# Predictions of a model fitted to DFT for possibly hypothetical materials (not first-principles results)

formula	space group	case	theory	remark	result
La₅Ru₂	C2/c	(1 0 0) surface	ML-r2SCAN meta-GGA	-	surface energy 0.80 J/m²
ordered Mg₀.₅Cd₀.₅Se₀.₅S₀.₅	R3m	-	ML-r2SCAN+rVV10	without LO-TO splitting	top optical phonon 322 cm⁻¹
Al₂Ni₃Si₄	Imm2	(0 0 1) surface	an ML model of the study of adsorption in HSE06+D4 (starting from r2SCAN's structures)	-	adsorption energy of H by HSE06+D4 -0.41 eV
amorphous Co₀.₈₃W₀.₀₉Zr₀.₀₈	-	-	ML-r2SCAN meta-GGA	a learned potential made the glass	density 9.93 g/cm³